## Fm-3m SrO(100) on Fm-3m KI(100)
ML-r2SCAN+rVV10 with HSE06 band edges results
valence-band offset (SrO minus KI): 0.77 eV

## LiSrNi (001) surface (space group Pnma, orthorhombic)
ML-DFT (r2SCAN) results
electron work function: 2.45 eV

## Ba3CaPd (space group Pm-3m)
ML-DFT (r2SCAN) results
bulk elastic modulus: 16.4 GPa

## Ra2SrH4Br2 (space group I4/mmm), (001) surface
ML-DFT (r2SCAN) results
E_vac − E_VBM: 5.47 eV

## melt-quenched amorphous GeO2-MgO (molar ratio 87:13)
ML-DFT (r2SCAN) results
remark: a learned potential made the glass
estimated energy gap including band tails: 3.46 eV

## LaMg2V (space group Cmcm)
ML-DFT (r2SCAN) results
G: 23.2 GPa

## MgIn2SiAs4 (space group P2_1/c, monoclinic)
ML-GW (G₀W₀@r2SCAN) results
estimated band gap: 1.50 eV

## InxGa1−xAs (x = 0.625)/In0.125Al0.875As0.9375P0.0625 heterojunction grown on In0.25Ga0.75P(001)
ML-HSE06 with spin–orbit coupling results
remark: this method failed a lab check
valence-band offset (In0.625Ga0.375As minus In0.125Al0.875As0.9375P0.0625): 0.70 eV

## Ca3Si2O7 (space group Cmc2_1, orthorhombic)
ML-DFT (r2SCAN) results
G: 100 GPa

## AgAlO2 (space group R-3m, rhombohedral)
ML-DFT (r2SCAN) results
remark: without LO-TO splitting
highest phonon wavenumber at q = 0 (without LO–TO splitting): 748 cm-1

## Nb3Se4 (space group I4/m, tetragonal), Nb and Se on each other's sites, charge: 0
ML-DFT (r2SCAN) results
defect formation energy E_form of a closely spaced antisite pair: 5.96 eV

## SnGe4Te4O (space group R3m, rhombohedral)
ML-r2SCAN+rVV10 results
direction-averaged phonon thermal conductivity of the isotopically pure crystal at 300 K from the Boltzmann transport equation with r2SCAN: 1.79 W/(m K)

## Mg15Mn (space group P-6m2, hexagonal)
ML-DFT (r2SCAN) results
E_f: 0.05 eV atom⁻¹

## InSb/a-NTaO5 interface
ML-r2SCAN with hybrid band edges results
remark: a learned potential made the glass; this method failed a lab check
conduction-band offset (NTaO5 minus InSb): 2.16 eV

## Ir (space group Fm-3m, cubic), dilute Ni solute
ML-DFT (r2SCAN) results
impurity solution energy relative to its pure element: 0.22 eV

## amorphous Hf70La30 oxynitride with 14% N
ML-DFT (r2SCAN) results
remark: a learned potential made the glass
DC dielectric constant: 22.3

## MgRh/GaAs(001) Schottky contact
ML-r2SCAN with HSE06 band edges results
remark: this method failed a lab check
n-type SBH: 0.65 eV

## Sr4PdAu2 (space group Cm, monoclinic)
ML-DFT (r2SCAN) results
G: 13.9 GPa

## litharge-type SnO(001)–Au(001) interface
ML-r2SCAN+rVV10 results
remark: this method failed a lab check
work of interfacial separation per unit area: 1.24 J m-2

## Sb(0001)/Bi2OS2(001) stack
ML-r2SCAN+rVV10 with HSE06 band edges results
remark: this method failed a lab check
n-type SBH: -0.19 eV

## Ti2NbZn6 (space group P-1, triclinic)
ML-DFT (r2SCAN) results
estimated band gap: 0.00 eV

## Na4P2Se6 (100) surface (space group P2_1/c, monoclinic)
ML-r2SCAN+rVV10 results
surface formation energy: 0.27 J m-2

## CuPdCr4S8 (space group F-43m, cubic)
ML-hybrid DFT (HSE06) results
estimated band gap: 0.00 eV

## LiTaTe3O12 (space group P1, triclinic), W_Ta center, Δμ at the growth limit of lowest defect ΔH_f
ML-r2SCAN with HSE06 band edges results
remark: further charges may be stable
defect formation energy at mid-gap: -0.12 eV

## amorphous SiO2/HfO2 interface modified by an oxide layer of 75 at.% La and 25 at.% Gd on a cation basis
ML-DFT (r2SCAN) results
remark: a learned potential made the glass; this method failed a lab check; the HfO2 is largely crystalline
ΔVt: -0.608 V

## Ni2Sr4Pt3 (space group C2/m, monoclinic)
ML-hybrid DFT (HSE06) results
estimated band gap: 0.00 eV

## YbRu2P2 (116) surface (space group I4/mmm, tetragonal)
ML-DFT (r2SCAN) results
electron work function: 3.88 eV

## melt-quenched amorphous Ga2O3-Al2O3-La2O3 (molar ratio 62:29:9)
ML-r2SCAN+rVV10 results
remark: a learned potential made the glass
Young's modulus E: 116 GPa

## amorphous BGaS3 on monolayer MoS2
ML-r2SCAN with hybrid band edges results
remark: a learned potential made the glass; this method failed a lab check
conduction-band offset (BGaS3 minus MoS2): 1.74 eV

## NaNO (space group P21/c), Cl on O's site
ML-DD-RSH-CAM results
remark: further charges may be stable
trap level E_t − E_v (+1/0): 2.92 eV

## Cu3Fe gate electrode on a-HfO2, interfacial oxygen 2 nm⁻²
ML-DFT (r2SCAN) results
remark: a learned potential made the glass
work of separation with slabs frozen at the interface geometry: 2.10 J m-2

## YRh3O6 (space group C2/m), (401) surface
ML-DFT (r2SCAN) results
surface formation energy: 1.52 J m-2